Predictions of a model fitted to DFT for real and hypothetical materials.

According to ML-r2SCAN+rVV10, Ca₉InTe₆PtRh₃ (C2/m) has a bulk elastic modulus of 51.5 GPa.
At the ML-r2SCAN+rVV10 level, Cr₄Na₃KGe₃Se₁₅ (P1̄) shows a bulk elastic modulus of 27.9 GPa.
According to ML-r2SCAN+U, falottaite (MnC₂O₄·3H₂O) has a bulk elastic modulus of 31.8 GPa.
At the ML-r2SCAN level, dolomite-type MnSnB₂O₆ shows a bulk elastic modulus of 151 GPa.
According to ML-r2SCAN, Zn₈RuSc₃ (R3m) has a bulk elastic modulus of 110 GPa.
According to ML-r2SCAN, Ba2UO2(AsO4)2 (P-1) has a bulk elastic modulus of 49.3 GPa.
According to ML-r2SCAN, Ni₂H₅Ir₃ (P2₁/m) has a bulk elastic modulus of 216 GPa.
At the ML-r2SCAN level, KMn4CoSb2 (Cm) shows a bulk elastic modulus of 34.3 GPa.
According to ML-r2SCAN, Nb15PtRh8 (Cmmm) has a bulk elastic modulus of 221 GPa.
According to ML-r2SCAN, BiSn₁₅Ti₄₈ (P1) has a bulk elastic modulus of 111 GPa.
At the ML-r2SCAN+rVV10 level, Li₂ZnPd₂Ga₅Te₄ (R3m) shows a bulk elastic modulus of 56 GPa.
According to ML-r2SCAN, Sc₆UC₆ (R3̄) has a bulk elastic modulus of 130 GPa.
According to ML-r2SCAN+U, Nb2MnTiO6 (P21/c) has a bulk elastic modulus of 196 GPa.
According to ML-r2SCAN, MnHg₂Se₄Sn₂ (C2/m) has a bulk elastic modulus of 32.0 GPa.
At the ML-r2SCAN level, Zn₂Mg₄Lu₁₈O₃ (Fm3̄m) shows a bulk elastic modulus of 64 GPa.
At the ML-r2SCAN level, ZnCuZrS4 (Imma) shows a bulk elastic modulus of 81 GPa.